ML-HSE06 + spin-orbit coupling gives GaAs0.5625P0.4375/Zn0.4375Cd0.5625S on Ge(110) (remark: this method failed a lab check) a conduction-band edge of the second layer above that of the first layer of -0.47 eV.
ML-DFT (r2SCAN) predicts that the (1 0 1) tetragonal SrGeN<sub>2</sub> surface [I-42d, #122] (from the bulk band edges) has an IP of 2.88 eV.
ML-DFT (r2SCAN) gives NaPu2F7 [R-3m] a m<sub>h</sub> of 48 mₑ.
ML-r2SCAN+rVV10 gives amorphous titanium niobium germanium tantalum oxide (Ti<sub>0.43</sub>Nb<sub>0.38</sub>Ge<sub>0.1</sub>Ta<sub>0.09</sub>O<sub>2.235</sub>) (remark: a learned potential made the glass) a per-atom formation energy of -2.94 eV/atom.